Approximate values from a learned model:

formula & method & interface dipole [eV] \\
\hline
HgCdTe$_{2}$(100) [P$\bar{4}$m2] [zincblende (110)] covered by CuGaSe$_{2}$(101) [I$\bar{4}$2d] & ML-r²SCAN+rVV10 & 0.32 \\
MoS$_{2}$(0001) [P6$_{3}$/mmc] covered by Hf$_{2}$N$_{2}$S(01$\bar{1}$1) [P$\bar{3}$m1] & ML-r²SCAN+rVV10 & 0.14 \\
Nb$_{2}$Se$_{9}$(001) [P$\bar{1}$] covered by Rb$_{2}$HgO$_{2}$(001) [I4/mmm] & ML-r²SCAN+rVV10 & -1.79 \\
AgInS$_{2}$(110) [I$\bar{4}$2d] covered by CaNb$_{2}$O$_{6}$(100) [Pbcn] & ML-r²SCAN+rVV10 & -3.11 \\
BaO$_{2}$(110) [I4/mmm] covered by PrNbO$_{4}$(010) [C2/c] & ML-r²SCAN+rVV10 & 1.56 \\
Ge$_{2}$Sb$_{2}$Te$_{5}$(0001) [P$\bar{3}$m1] covered by La$_{2}$O$_{3}$(0001) [P$\bar{3}$m1] & ML-r²SCAN+rVV10 & -0.08 \\
BeTe(100) [F$\bar{4}$3m] covered by CoF$_{2}$(110) [P4$_{2}$/mnm] & ML-r²SCAN+rVV10 & -0.55 \\
MgSiAs$_{2}$(001) [I$\bar{4}$2d] covered by Nb(110) [Im$\bar{3}$m] & ML-r²SCAN+rVV10 & -0.01 \\
P63mc CdSe(11-20) on F-43m HfPdSn(100) & ML-r²SCAN+rVV10 & 0.47 \\
Ca$_{3}$GeO(110) [Imma] covered by ZrO$_{2}$(100) [P4$_{2}$/nmc] & ML-r²SCAN+rVV10 & -0.59 \\
I4mm BaSrTi2O6(100) [perovskite (110)] on F-43m AlAs(110) & ML-r²SCAN+rVV10 & -1.89 \\
BaAgP(11$\bar{2}$0) [P6$_{3}$/mmc] covered by Au(111) [Fm$\bar{3}$m], lattice match 3 & ML-r²SCAN+rVV10 & 2.05 \\
P63/mmc LaSeF(10-10) on C2/c BiVO4(110), fit 3 & ML-r²SCAN+rVV10 & 0.37 \\
ZnGa$_{2}$S$_{4}$(100) [I$\bar{4}$] covered by Ba$_{2}$NF(0001) [R$\bar{3}$m] & ML-r²SCAN+rVV10 & -1.92 \\
GeO$_{2}$(110) [P4$_{2}$/mnm] covered by CaSO$_{4}$(010) [Cmcm] & ML-r²SCAN+rVV10 & -0.31 \\
CaMg$_{2}$As$_{2}$(0001) [P$\bar{3}$m1] covered by Zr(0001) [P6$_{3}$/mmc] & ML-r²SCAN+rVV10 & 1.86 \\
Ca$_{2}$SiO$_{4}$(100) [Pnma] covered by CaAgP(0001) [P$\bar{6}$2m] & ML-r²SCAN+rVV10 & 1.61 \\
Fm-3m Co2FeAl(100) on Fm-3m HfO2(110) & ML-r²SCAN+rVV10 & 1.16 \\
AlInN$_{2}$(010) [Pmc2$_{1}$] [wurtzite (10-10)] covered by K$_{3}$As(10$\bar{1}$0) [P6$_{3}$/mmc], lattice match 2 & ML-r²SCAN+rVV10 & -2.26 \\
TlAsS$_{2}$(001) [P2$_{1}$/c] covered by CoSn$_{2}$(101) [I4/mcm] & ML-r²SCAN+rVV10 & 0.29 \\
La$_{2}$Zr$_{2}$O$_{7}$(110) [Fd$\bar{3}$m] covered by Ge$_{3}$N$_{4}$(10$\bar{1}$0) [P31c] & ML-r²SCAN+rVV10 & 1.48 \\
AlN(11$\bar{2}$0) [P6$_{3}$mc] covered by BaTiO$_{3}$(100) [P4mm] & ML-r²SCAN+rVV10 & -0.24 \\
Ba$_{2}$PdF$_{6}$(100) [Cmce] covered by InSb(111)A [F$\bar{4}$3m] & ML-r²SCAN+rVV10 & -0.11 \\
LaAlO$_{3}$(110) [Pm$\bar{3}$m] covered by TiS$_{2}$(0001) [P$\bar{3}$m1] & ML-r²SCAN+rVV10 & 0.13 \\
MgB$_{4}$(001) [Pnma] covered by Pb$_{2}$O$_{3}$(10$\bar{1}$) [P2$_{1}$/c] & ML-r²SCAN+rVV10 & 0.61 \\
Zn$_{2}$SnO$_{4}$(100) [Imma] [spinel (110)] covered by TlBiS$_{2}$(10$\bar{1}$4) [R$\bar{3}$m] & ML-r²SCAN+rVV10 & -0.49 \\
I41/amd NbBO4(100) on P212121 BeO2H2(001) & ML-r²SCAN+rVV10 & 1.09 \\
P-3m1 SrZn2P2(10-11) on Fm-3m LaP(100) & ML-r²SCAN+rVV10 & 0.07 \\
PrSF(001) [P4/nmm] covered by CoAl$_{2}$O$_{4}$(100) [Fd$\bar{3}$m] & ML-r²SCAN+rVV10 & 0.80 \\
HfO$_{2}$(110) [Fm$\bar{3}$m] covered by SrS(100) [Fm$\bar{3}$m] & ML-r²SCAN+rVV10 & -0.18 \\
cubic ZnS(100) with a rhombohedral LiCoO2(10-14) overlayer, coincidence cell 2 & ML-r²SCAN+rVV10 & -0.92 \\
Sr$_{2}$ZnN$_{2}$(001) [I4/mmm] covered by YP(100) [Fm$\bar{3}$m] & ML-r²SCAN+rVV10 & 2.56 \\